Machine-learning estimates, not calculations

With ML-predicted r2SCAN, we obtain for Mn_int^+1 in bixbyite Y2O3 an energy barrier for diffusion (excluding formation) of 0.76 eV.

Calculations on a complex of substitutional F on the As sublattice and Si replacing a Ga atom in cubic GaAs with ML-predicted HSE06 yield a binding energy (positive if they attract) (Fermi level at the valence band's top) of -0.27 eV.

With estimated HSE06, we obtain for one Ni atom in an interstitial position as a nearest neighbour of an interstitial H atom in 4H-SiC (P63mc) (remark: shallow levels aren't counted) a transition level above valence band (+1/-1) of 1.92 eV.

Calculations on a nearest-neighbor pair of a Be atom at an interstitial site and Cl on the O site in rutile SnO2 (P42/mnm) with estimated HSE06 yield a complex binding energy for total charge +1 of -0.41 eV.